ML estimates for real and hypothetical materials

Crystal  Space group  Method  Remark  Result
Ir2 La8 Rh7 Ru1  Pm3̄m, cubic  ML-r2SCAN  -  predicted band-gap energy 0.00 eV
V3Sb on N-terminated diamond(111)  -  ML-r2SCAN with HSE06 band edges  this method failed a lab check  Schottky barrier height for electrons 1.59 eV
Hg1 Mg4 Se5  I4̄, tetragonal  ML-r2SCAN+rVV10  -  conduction-band effective mass 0.224 m₀
Mg6 S8 Th1  Fm3̄m, cubic  ML-r2SCAN  -  hole effective mass mp* 1.35 m₀